Machine-learning estimates, not calculations

Formula & Space group & Case & Theory & Result \\
\hline
Si3N4 & P63/m & migration of interstitial As, β-phase, charge +3 & surrogate HSE06 & activation energy for migration 0.32 eV \\
AlN & P63mc & migration of interstitial Co, wurtzite, charge +3 & surrogate r2SCAN & migration barrier 2.66 eV \\
ZrO2 & P21/c & interstitial Bi diffusion, monoclinic, charge +3 & ML-predicted r2SCAN & long-range migration barrier 2.22 eV \\
Ga2O3 & C2/m & interstitial Hf atom carrying total charge +2, β-phase & surrogate r2SCAN & migration barrier 1.86 eV \\
SnO2 & P42/mnm & I_O bound to a nearest-neighbour O vacancy [+1], rutile & ML-predicted r2SCAN & kinetic barrier to long-range diffusion 3.14 eV \\
3C-SiC & - & S_C with a neighbouring V_C with charge 0 & ML-estimated r2SCAN & long-range migration barrier 4.22 eV \\
orthorhombic NiSi & - & Y substituting Ni and migrating via a Ni vacancy & ML-estimated r2SCAN & migration barrier 2.61 eV \\
BAs & F-43m & interstitial La diffusion, zinc-blende, charge +3 & ML-HSE06 & activation energy for migration 2.38 eV \\